## SrAl2O(BO3)2 (R-3c)
ML-r²SCAN results
direction-averaged coefficient of linear thermal expansion (CLTE) at 300 K: 2 ppm/K

## AlIrGdGe<sub>2</sub> (P4/nmm, No. 129)
ML-r²SCAN results
bulk modulus B: 122 GPa